Estimates, from a fitted model

For each compound: ML-estimated bandgap [eV]; ML-estimated formation enthalpy [eV/atom]
Na7As3Te8O27 | 4.0, -1.50
Pnma SnZr0.7Al0.3Se3 | 1.1, -0.97
KBrO2F2 | 4.9, -1.14
LuGa3S6 | 2.9, -1.28
SePRu | 1.1, -0.59
Ce0.6Y0.4InO3 | 2.9, -2.91
PrSbSe2O | 0.9, -1.73
AlS4V | 1.5, -0.97
BaS3Sn | 1.7, -1.36
tetragonal FeSe0.93S0.07 (P4/nmm) | 0.76, -0.38
orthorhombic Tl0.05ZnAg1.95GeS4 (I222) | 2.5, -0.48
iron(III) sulfide (Fe2S3) | 0.8, -0.54
Ho0.02SbPb0.98IO2 | 2.5, -1.19
monoclinic RbCeGeS4 (P21/m) | 2.7, -1.55
Mg0.388Co0.582Ga1.98O4 | 3.4, -2.21
hexagonal Hg3PS4Cl (P63mc) | 2.7, -0.39